ML-r²SCAN+U predicts that the silver vanadium sulfide AgVS₂ (space group R-3m, no. 166) (remark: without LO-TO splitting) has a top optical phonon of 397 cm-1.
ML-DFT-r2SCAN predicts that LaP3O9·3H2O (space group P-6) (remark: without LO-TO splitting) has a top optical phonon of 3775 cm-1.
ML-r²SCAN+rVV10 gives CdF₃Na₃O (space group P4/mmm, no. 123) (remark: without LO-TO splitting) a top optical phonon of 467 cm-1.
ML-r²SCAN+rVV10 gives PbSb2S4 (space group R3m) (remark: without LO-TO splitting) a top optical phonon of 286 cm-1.
ML-r²SCAN+U predicts that ClF₅Ge₃ (space group C2/m, no. 12) (remark: without LO-TO splitting) has a top optical phonon of 549 cm-1.
ML-r²SCAN+U predicts that CuFe₇O₁₆Si₄ (space group Pc, no. 7) (remark: without LO-TO splitting) has a top optical phonon of 1000 cm-1.
ML-r²SCAN+U predicts that Ba2LaUO6 (space group I4/m) (remark: without LO-TO splitting) has a top optical phonon of 685 cm-1.
ML-r²SCANh predicts that the scandium gallium oxide Sc₂Ga₄O₉ (space group P-3c1, no. 165) (remark: without LO-TO splitting) has a top optical phonon of 721 cm-1.